Estimated by a model fitted to DFT

{"compound": "monoclinic HfO2", "space_group": "P21/c", "system": "tungsten in place of one hafnium atom beside titanium at a hafnium site", "method": "ML-predicted HSE06", "charge-conserving binding energy for Ti_Hf(0) + W_Hf(+1) → Ti_Hf–W_Hf(+1) [eV]": 0.1}
{"compound": "C-type Y2O3", "system": "O self-interstitial paired with vanadium at an interstitial site", "method": "ML-estimated HSE06", "binding energy (O(i)′′ + vanadium(i)^× -> (O(i)–vanadium(i))′′, positive means attraction) [eV]": 0.21}
{"compound": "bulk 2H-MoS2", "system": "extra, interstitial Cr atom beside Ta substituting for Mo", "method": "ML-predicted HSE06", "pair binding energy at total charge +1 [eV]": 1.01}
{"compound": "diamond cubic Si", "space_group": "Fd-3m", "system": "extra Co atom between lattice sites immediately neighbouring a single S atom replacing Si", "method": "ML-HSE06", "binding energy for S_Si(0) + Co_i(+1) → S_Si–Co_i(+1) [eV]": 0.9}
{"compound": "hexagonal BN", "system": "nearest-neighbour pair of Re occupying one B site and N occupying one B site", "method": "surrogate HSE06", "binding energy (positive if they attract) (between neutral defects) [eV]": 1.75}
{"compound": "InGaZnO4", "space_group": "P2/m", "system": "Zr occupying one Ga site with the Be_Ga substitutional defect as its nearest neighbour, an ordered alloy", "method": "ML-HSE06", "binding energy (attraction positive) for Be_Ga(0) + Zr_Ga(+1) → Be_Ga–Zr_Ga(+1) [eV]": 0.2}
{"compound": "cubic BAs", "space_group": "F-43m", "system": "single Si atom replacing B and Ga on the As sublattice side by side", "method": "ML-estimated HSE06", "complex binding energy for total charge 0 [eV]": 0.78}
{"compound": "θ-Al2O3", "system": "missing aluminum atom beside lithium replacing an aluminum atom", "method": "surrogate HSE06", "binding energy (positive if they attract) (Fermi level at the valence band's top) [eV]": 0.41}
{"compound": "beta-Ga2O3", "system": "substitutional Cd on the Ga sublattice next to Ge substituting for Ga", "method": "estimated HSE06", "binding energy when E_F lies at mid-gap [eV]": 0.52}
{"compound": "cubic Sc2O3", "system": "N on O's site next to Y on Sc's site", "method": "ML-estimated HSE06", "fixed-charge binding energy for N_O(+4) + Y_Sc(0) → N_O–Y_Sc(+4) [eV]": 0.02}
{"compound": "ZrSiO4", "space_group": "I41/amd", "system": "complex of Al in place of one Zr atom and Sb in place of one Si atom", "method": "ML-HSE06", "binding energy at E_F = mid-gap [eV]": 0.75}
{"compound": "Ge-I", "system": "single Cu atom replacing Ge and Bi occupying one Ge site side by side", "method": "ML-estimated HSE06", "binding energy of the complex formed via Bi_Ge(+1) + Cu_Ge(-1) → Bi_Ge–Cu_Ge(0) [eV]": 0.64}